Predictions of a model fitted to DFT for known or invented materials:

When Ca2Ag2Mg in C2/c is calculated with ML-r2SCAN, the elastic tensor component C66 is 18 GPa. When alpha-lithium nitridoborate is calculated with ML-r2SCAN, the elastic tensor component C66 is 60 GPa. When CoGaY in No. 62 is calculated with ML-r2SCAN, the elastic tensor component C66 is 54 GPa. We ran ML-r2SCAN on HfTiRh in P4/mmm and found that its elastic tensor component C66 is 78 GPa. We ran ML-r2SCAN on Bi2InLa2 in No. 127 and found that its elastic tensor component C66 is 24 GPa. We ran ML-r2SCAN+rVV10 on H6IrK2O6 in No. 2 and found that its elastic tensor component C66 is 17 GPa. We ran ML-r2SCAN on C5Ca2Ga4In5Si2 in No. 99 and found that its elastic tensor component C66 is 53 GPa. We ran ML-r2SCAN on magnesium tungsten oxide (MgWO4) in No. 64 and found that its elastic tensor component C66 is 33 GPa. When Ca4MgZn in No. 123 is calculated with ML-r2SCAN, the elastic tensor component C66 is 18 GPa. We ran ML-r2SCAN on Al8Ir4V3 in No. 65 and found that its elastic tensor component C66 is 99 GPa. We ran ML-r2SCAN on Rh3Sb2Sr in No. 74 and found that its elastic tensor component C66 is 49 GPa. When Au2In2La in No. 139 is calculated with ML-r2SCAN+rVV10, the elastic tensor component C66 is 25 GPa. We ran ML-r2SCAN+rVV10 on K6Te5 in No. 4 and found that its elastic tensor component C66 is 8 GPa. When BaF4HgO in No. 43 is calculated with ML-r2SCAN+U, the elastic tensor component C66 is 12 GPa. We ran ML-r2SCAN on La2SnS5 in Pbam and found that its elastic tensor component C66 is 38 GPa. When Hf3Zr2Zn2 in C2/m is calculated with ML-r2SCAN, the elastic tensor component C66 is 51 GPa. When Ba5N6Si2 in No. 15 is calculated with ML-r2SCAN, the elastic tensor component C66 is 24 GPa. When InMgRh4Sc2 in No. 8 is calculated with ML-r2SCAN, the elastic tensor component C66 is 65 GPa. We ran ML-r2SCAN on PdRh4Si3 in No. 81 and found that its elastic tensor component C66 is 80 GPa. We ran ML-r2SCAN on Cu2GaPt4Ti in No. 123 and found that its elastic tensor component C66 is 111 GPa. When yavapaiite-type BaO8P2Ti is calculated with ML-r2SCAN, the elastic tensor component C66 is 49 GPa. When Al2NiS3 in No. 36 is calculated with ML-r2SCAN+U and HSE06, the elastic tensor component C66 is 33 GPa. We ran ML-r2SCAN on IrNiSrZn2 in No. 119 and found that its elastic tensor component C66 is 35 GPa. When AgMn2InSe4 in I-42m is calculated with ML-r2SCAN+rVV10, the elastic tensor component C66 is 20 GPa.